# Predictions of a model fitted to DFT for materials that may not exist

V_B migration in Y3B4 [Immm] (path: the easiest) was studied in ML-r2SCAN on a learned potential's paths, where its migration barrier equals 1.91 eV. Ga_i diffusion in elemental gallium [Fm-3m] (path: the easiest) was studied in ML-r2SCAN on a learned potential's paths, where its migration barrier equals 0.01 eV.